Surrogate-model predictions

Formula & Space group & System & Method & Remark & (+1/-1) level measured from the valence band maximum [eV] \\
\hline
α-Al2O3 & R-3c & S on O's site next to Si on Al's site & ML-estimated HSE06 & shallow levels aren't counted & 6.7 \\